ruthenium aluminide (110) contact to single-layer tungsten disulfide
functional: ML-r²SCAN+rVV10
unrelaxed W_sep: 1.36 J/m^2

niobium carbide (100) contact to single-layer α-In2Se3 (octahedral indium down)
functional: ML-r²SCAN+rVV10
unrelaxed W_sep: 0.87 J/m^2

titanium diselenide contact to single-layer tin disulfide
functional: ML-r²SCAN+rVV10
unrelaxed W_sep: 0.24 J/m^2

vanadium ditelluride contact to single-layer phosphorene
functional: ML-r²SCAN+rVV10
unrelaxed W_sep: 0.30 J/m^2

PtTe contact to single-layer palladium disulfide
functional: ML-r²SCAN+rVV10
unrelaxed W_sep: 0.32 J/m^2

monolayer arsenene on AuAl2(111)
functional: ML-r²SCAN+rVV10
unrelaxed W_sep: 0.78 J/m^2

monolayer WSSe (Se side down) on Ru(10-11)
functional: ML-r²SCAN+rVV10
unrelaxed W_sep: 1.33 J/m^2

tungsten disilicide (110) contact to single-layer titanium trisulfide
functional: ML-r²SCAN+rVV10
unrelaxed W_sep: 1.90 J/m^2

molybdenum(110) contact to single-layer zirconium triselenide
functional: ML-r²SCAN+rVV10
unrelaxed W_sep: 3.31 J/m^2

Td-MoTe2 contact to single-layer WSi2N4
functional: ML-r²SCAN+rVV10
unrelaxed W_sep: 0.27 J/m^2

monolayer PdSe2 on Sb(0001)
functional: ML-r²SCAN+rVV10
unrelaxed W_sep: 0.32 J/m^2

titanium nitride (100) contact to single-layer indium monoselenide
functional: ML-r²SCAN+rVV10
unrelaxed W_sep: 0.60 J/m^2

gold(111) contact to single-layer WSSe (S side down)
functional: ML-r²SCAN+rVV10
unrelaxed W_sep: 0.59 J/m^2

monolayer phosphorene on NiAl(110)
functional: ML-r²SCAN+rVV10
unrelaxed W_sep: 1.47 J/m^2

tantalum diselenide contact to single-layer bismuth oxychloride
functional: ML-r²SCAN+rVV10
unrelaxed W_sep: 0.22 J/m^2

monolayer InSe on Cd(10-10)
functional: ML-r²SCAN+rVV10
unrelaxed W_sep: 0.34 J/m^2

monolayer SnSe2 on Mg(0001)
functional: ML-r²SCAN+rVV10
unrelaxed W_sep: 6.53 J/m^2

cobalt(10-10) contact to single-layer platinum disulfide
functional: ML-r²SCAN+rVV10
unrelaxed W_sep: 2.06 J/m^2

iridium oxide (110) contact to single-layer palladium diselenide
functional: ML-r²SCAN+rVV10
unrelaxed W_sep: 1.06 J/m^2

tantalum nitride (100) contact to single-layer palladium diselenide
functional: ML-r²SCAN+rVV10
unrelaxed W_sep: 3.73 J/m^2

monolayer h-BN on ZrSiS
functional: ML-r²SCAN+rVV10
unrelaxed W_sep: 0.28 J/m^2

purple plague (111) contact to single-layer molybdenum disulfide
functional: ML-r²SCAN+rVV10
unrelaxed W_sep: 0.72 J/m^2

zinc(0001) contact to single-layer indium monoselenide
functional: ML-r²SCAN+rVV10
unrelaxed W_sep: 0.35 J/m^2

aluminum(111) contact to single-layer tin disulfide
functional: ML-r²SCAN+rVV10
unrelaxed W_sep: 6.66 J/m^2